formula & space group & method & cohesive energy [eV/atom] \\
\hline
MoCoN & F$\bar{4}$3m, no. 216 & ML-r²SCAN & 5.15 \\
Sr$_3$Ir$_8$Ge$_7$Sn & P$\bar{6}$m2, no. 187 & ML-r²SCAN & 5.52 \\
NiTi4Ag3 & Im-3m & ML-r²SCAN & 3.97 \\
RbK2ZrF7 & #8 & ML-r²SCAN & 4.86 \\
MgPd$_8$Ga$_2$ & P$\bar{1}$, no. 2 & ML-r²SCAN & 4.17 \\
MgPtSn$_2$ & Cmcm, no. 63 & ML-r²SCAN & 3.86 \\
BaCa2Sn9 & P4/mmm & ML-r²SCAN & 3.34 \\
BaHgICl & P4/nmm, no. 129 & ML-r²SCAN & 3.04 \\